Values estimated by a neural network for possibly hypothetical materials (not calculations)

When MgHf2CoIr2Al2 (R3m, No. 160) is calculated with ML-DFT (r2SCAN), the rigidity modulus is 78 GPa.

We ran ML-r2SCAN+rVV10 on Dy3Ti2FeSb4 (I4mm, No. 107) and found that its rigidity modulus is 43.3 GPa.

When Y4SbTe2Se (P2/m, No. 10) is calculated with ML-r2SCAN+rVV10, the rigidity modulus is 38.2 GPa.

When LiPdCd3 (Cmcm, No. 63) is calculated with ML-DFT (r2SCAN), the rigidity modulus is 24.2 GPa.

We ran ML-DFT (r2SCAN) on CaCr2B6 (Immm, No. 71) and found that its rigidity modulus is 167 GPa.

We ran ML-r2SCAN+rVV10 on AgCoScF6 (P-31c) and found that its rigidity modulus is 15.1 GPa.

We ran ML-r2SCAN+rVV10 on Zn3InSbF15 (Fmm2, No. 42) and found that its rigidity modulus is 22.8 GPa.

We ran ML-DFT (r2SCAN) on Zr8Ga3CSN3 (C2/m) and found that its rigidity modulus is 97 GPa.